Machine-learning estimates, not calculations

* monoclinic HfO2 (space group P21/c), P on O's site next to interstitial Fe: ML-estimated HSE06 pairing energy for P_O^{+2} + Fe_i^{+1} → (P_O–Fe_i)^{+3} (positive if bound) 0.86 eV
* 2H-aluminium nitride, pair made of a substitutional silicon impurity at the aluminum site and a substitutional iodine impurity at the nitrogen site: ML-HSE06 pairing energy for I_N^{0} + Si_Al^{+1} → (I_N–Si_Al)^{+1} (positive if bound) 0.95 eV
* α-quartz silicon dioxide (space group P3221, #154), pair made of a substitutional sulfur impurity at the oxygen site and a substitutional phosphorus impurity at the silicon site: ML-predicted HSE06 pairing energy for P_Si^{+1} + S_O^{+1} → (P_Si–S_O)^{+2} (positive if bound) -1.28 eV
* TaC (tantalum monocarbide) (space group Fm-3m, #225), migration of the Zr_C–V_C pair, rock-salt: ML-predicted r²SCAN migration barrier 4.2 eV